Approximate values: calculated results with some random noise added.

If you need the (+1/+3) level relative to the valence band maximum for F(N)-H(i) in alpha-gallium mononitride, approximate r2SCAN meta-GGA gives 0.64 eV.
The entry for F on O's site next to Mg on Al's site in rhombohedral LaAlO3 (R-3c) records the approximate PBE0 (0/+1) level relative to the valence band maximum as about 0.61 eV.
Next is B(Ge)-V(Ge) in diamond-cubic germanium, where approximate r2SCAN meta-GGA puts the (-2/-1) level relative to the valence band maximum at about 0.1 eV.
Method: approximate HSE06 hybrid DFT; property: (-2/0) level relative to the valence band maximum; structure: F on O's site next to interstitial H in HfZrO4 (Pc, an ordered alloy); value: about 5.02 eV.
For N(O)-Sr(Hf) in ferroelectric orthorhombic hafnium dioxide, the approximate HSE06 hybrid DFT (-2/-1) level relative to the valence band maximum is 3.04 eV.
For the (+3/+4) level relative to the valence band maximum of N(O)-S(O) in B4 zinc monoxide (remark: N_O–S_O(+4) may not be converged; N_O–S_O can rearrange into a lower defect), approximate HSE06 hybrid DFT yields 0.56 eV.
In approximate r2SCAN meta-GGA, the (+1/+2) level relative to the valence band maximum associated with F(O)-Ti(Hf) in ferroelectric orthorhombic hafnium dioxide is about -0.08 eV.
With the approximate HSE06 hybrid DFT functional, the (0/+1) level relative to the valence band maximum for La(Zr)-Ta(Hf) in ordered Hf0.5Zr0.5O2 (#7, alloy in an ordered configuration) works out to about 0.58 eV.
Our approximate r2SCAN meta-GGA estimate of the (-2/-1) level relative to the valence band maximum for Si(Ga)-V(Ga) in CuAu-I ordered In0.5Ga0.5As (alloy in an ordered configuration) (remark: Si_Ga–v_Ga(-2) can rearrange into a lower defect; Si_Ga–v_Ga can rearrange into a lower defect) is about 0.48 eV.
We consider Cu(Zn)-Zn(i) in wurtzite zinc monoxide (#186) (remark: Cu_Zn–Zn_i(+2) has rearranged away from the named sites), for which the approximate HSE06 hybrid DFT (+1/+2) level relative to the valence band maximum is 0.69 eV.
Here the (-3/0) level relative to the valence band maximum for Al vacancy in rhombohedral LaAlO3 (R-3c) is given by approximate r2SCAN meta-GGA as -0.42 eV.
In the approximate PBE0 description of Mg(Hf)-Ti(Hf) in ordered Hf0.5Zr0.5O2 (#7, alloy in an ordered configuration), the (-4/-3) level relative to the valence band maximum is about 5.74 eV.
The entry for F(O)-H(i) in wurtzite beryllium monoxide records the approximate PBE0 (-2/0) level relative to the valence band maximum as about 9.37 eV.
What does approximate HSE06 hybrid DFT give for the (-1/+1) level relative to the valence band maximum of Ge on Ga's site next to interstitial O in beta-Ga2O3 (C2/m)? 3.12 eV.
Estimated (0/+2) level relative to the valence band maximum for Ge(Al)-O(N) in wurtzite aluminium nitride (approximate r2SCAN meta-GGA): about 2.36 eV.
